{"compound": "a-GeO1.71N0.19/Ge7Sn heterojunction", "method": "ML-r2SCAN with hybrid band edges", "remark": "a learned potential made the glass; this method failed a lab check", "electron barrier height [eV]": 1.6}
{"compound": "a-Al0.8Nd0.2O1.5/GaN heterojunction", "method": "ML-r2SCAN with hybrid band edges", "remark": "a learned potential made the glass; this method failed a lab check; 4f levels left out", "electron barrier height [eV]": 2.3}
{"compound": "a-B0.8Ba0.2O1.4/Ge heterojunction", "method": "ML-r2SCAN with hybrid band edges", "remark": "a learned potential made the glass; this method failed a lab check", "electron barrier height [eV]": 3.8}
{"compound": "a-Zr0.7Si0.3O1.71N0.19/4H-SiC heterojunction", "method": "ML-r2SCAN with hybrid band edges", "remark": "a learned potential made the glass; this method failed a lab check", "electron barrier height [eV]": 0.7}
{"compound": "a-Sc0.8Ta0.2O1.7/1L-WSe2 heterojunction", "method": "ML-r2SCAN with hybrid band edges", "remark": "a learned potential made the glass; this method failed a lab check", "electron barrier height [eV]": 1.6}
{"compound": "amorphous Er0.6Sc0.4O1.5 on GaN", "method": "ML-r2SCAN with hybrid band edges", "remark": "a learned potential made the glass; this method failed a lab check; 4f levels left out", "electron barrier height [eV]": 1.5}
{"compound": "a-ScGaO3/4H-SiC heterojunction", "method": "ML-r2SCAN with hybrid band edges", "remark": "a learned potential made the glass; this method failed a lab check", "electron barrier height [eV]": 0.0}
{"compound": "a-Be0.7Hf0.3O1.3/Si heterojunction", "method": "ML-r2SCAN with hybrid band edges", "remark": "a learned potential made the glass; this method failed a lab check", "electron barrier height [eV]": 2.1}
{"compound": "a-PNO5/Si3Ge heterojunction", "method": "ML-r2SCAN with hybrid band edges", "remark": "a learned potential made the glass; this method failed a lab check", "electron barrier height [eV]": 2.6}
{"compound": "a-Nd2O3/Ge7Sn heterojunction", "method": "ML-r2SCAN with hybrid band edges", "remark": "a learned potential made the glass; this method failed a lab check; 4f levels left out", "electron barrier height [eV]": 2.8}
{"compound": "amorphous Si0.8Ga0.2O1.9 on Si", "method": "ML-r2SCAN with hybrid band edges", "remark": "a learned potential made the glass; this method failed a lab check", "electron barrier height [eV]": 2.1}
{"compound": "a-Hf0.7Sc0.3O1.13N0.48/4H-SiC heterojunction", "method": "ML-r2SCAN with hybrid band edges", "remark": "a learned potential made the glass; this method failed a lab check", "electron barrier height [eV]": 0.1}
{"compound": "amorphous Ta0.8Sc0.2O2.3 on GaN", "method": "ML-r2SCAN with hybrid band edges", "remark": "a learned potential made the glass; this method failed a lab check", "electron barrier height [eV]": 1.4}
{"compound": "a-Hf0.9Si0.1O2/4H-SiC heterojunction", "method": "ML-r2SCAN with hybrid band edges", "remark": "a learned potential made the glass; this method failed a lab check", "electron barrier height [eV]": 1.1}
{"compound": "a-Hf0.9Er0.1O1.95/GaAs heterojunction", "method": "ML-r2SCAN with hybrid band edges", "remark": "a learned potential made the glass; this method failed a lab check; 4f levels left out", "electron barrier height [eV]": 2.1}
{"compound": "a-Si0.7Al0.3O0.74N0.74/4H-SiC heterojunction", "method": "ML-r2SCAN with hybrid band edges", "remark": "a learned potential made the glass; this method failed a lab check", "electron barrier height [eV]": 1.7}